Estimates, from a fitted model

# ML-estimated room-temperature thermal conductivity [W/(m K)]; ML-estimated bulk modulus [gigapascals]; ML-estimated melting temperature [kelvins]; ML-estimated atomic volume Ω [Å³]; ML-estimated θ_D [K]
Hg3Nb2O8 [P2_1/c]: 1.50 76 1100 14.09 230